Learned estimates of DFT results for materials that may not exist (not first-principles results)

- cubic Rh (Im3̄m), dilute Ta dopant: ML-r2SCAN heat of solution from its element -2.41 eV
- monoclinic Sr₃Ir₂Ga₄ (C2/m): ML-r2SCAN estimated band gap 0.00 eV
- tetragonal Sr₂Pt₃ZnSi₄ (P4̄m2), neutral Si vacancy defect, Si-rich: ML-r2SCAN formation energy 1.14 eV
- CdSe (I4/m), Sb on Se's site: ML-r²SCAN+rVV10 with HSE06 band edges (remark: further charges may be stable) transition level above valence band (0/-1) 0.93 eV
- TiHf on amorphous SiO2: ML-r2SCAN (remark: a learned potential made the glass; this method failed a lab check) effective work function 3.70 eV
- triclinic MgAl₇Zn₆Ag₃As₄S₁₃ (P1̄): ML-r2SCAN electronic permittivity by r2SCAN 5.94
- CuAu(101) on Zr-ended SrZrO3(101) (orthorhombic perovskite structure): ML-r²SCAN+rVV10 (remark: this method failed a lab check) work of separation 1.15 J/m²
- monoclinic Ag₂BeCS₄ (P2/c): ML-r2SCAN mean lattice thermal conductivity with one isotope of each element at 300 K by the Boltzmann equation in r2SCAN 0.62 W/(m K)
- hexagonal ScRuP (P6̄2m), neutral Sc vacancy defect, Sc-rich: ML-r2SCAN formation energy 3.43 eV
- orthorhombic W₂Rh₅Au (Amm2): ML-r2SCAN shear modulus 120 GPa
- tetragonal AgBe₂BTe₄ (I4̄2m): ML-r2SCAN electron effective mass 0.41 electron masses
- orthorhombic Tl₅PS₄Cl₂ (Amm2): ML-r²SCAN+rVV10 hole mass 0.79 m_e
- monoclinic TlUO₂(HSeO₃)(SeO₃) (P2₁/c): ML-HSE06 estimated band gap 3.88 eV
- orthorhombic SrIr₈Os₂Au₃ (Pmmm): ML-r2SCAN plasma frequency 4.26 eV
- NbS on BAs(001): ML-r²SCAN with HSE06 band edges (remark: this method failed a lab check) electron barrier 1.31 eV
- CdSe(101̄0)/Ni₂Ge interface: ML-r2SCAN interface energy 1.12 J/m²
- monoclinic CuMoAuO₅ (P2₁): ML-r2SCAN (remark: without LO-TO splitting) highest zone-center phonon 926 cm⁻¹
- Sc5Ta2B13 (Cmcm), (010) surface: ML-r2SCAN adsorption energy of H by r2SCAN -1.10 eV
- cubic BaS₂ (F4̄3m): ML-PBE0 (remark: without LO-TO splitting) highest zone-center phonon 472 cm⁻¹
- monoclinic ordered Cd₀.₅Zn₀.₅Te₀.₂₅Se₀.₇₅ (C2), Sb-on-Te substitution: an ML model of the study of a defect (r²SCAN+rVV10, against HSE06's band edges) (remark: further charges may be stable) defect's formation energy in mid-gap, under the growth that favours it 0.91 eV
- Sm2V3Cd3Os9Ru (P-1), (-211) surface: ML-r2SCAN surface energy 1.98 J/m²
- bilayer SnSeS: ML-r²SCAN+rVV10 (remark: this method failed a lab check) work of separation 0.250 J/m²
- monoclinic Ni₃TiAl₄ (Pm): ML-r²SCAN, from the Fermi surface mean plasma frequency 3.28 eV
- (110) orthorhombic Sr₂GeS₄ surface (Ama2): ML-RPBE adsorption energy of CH3 by RPBE 1.48 eV
- rhombohedral Li₆LaSb₃ (R3̄m), temperature: 300: ML-r2SCAN mean lattice thermal conductivity with one isotope of each element at 300 K by the Boltzmann equation in r2SCAN 2.00 W/(m K)
- (101) orthorhombic La₂ScIn₂ surface (Pmmm): ML-r2SCAN work function 3.09 eV
- (011̄2) rhombohedral PuMgCdCuO₆ surface (R3): ML-r2SCAN surface energy 0.95 J/m²
- 1L-GaTe in contact with Ag(111): ML-r²SCAN+rVV10 unrelaxed work of separation 0.62 J/m²
- Fm-3m LiBr(100) on Cmcm InVO4(010): ML-r²SCAN+rVV10 (remark: this method failed a lab check) work of separation 0.63 J/m²
- BaZr9Se3SCl22 (Pc): ML-r²SCAN+rVV10 estimated band gap 0.95 eV
- (001) tetragonal Be₂HgCd₂Se₅ surface (I4̄m2), from the bulk band edges: ML-r²SCAN+rVV10 ionization energy 5.35 eV
- tetragonal AgIn₂PSe₂ (I4̄m2), I-on-Se substitution, in the growth that favours it most: ML-r²SCAN+rVV10 with HSE06 band edges (remark: further charges may be stable) formation energy with Fermi level in mid gap 0.88 eV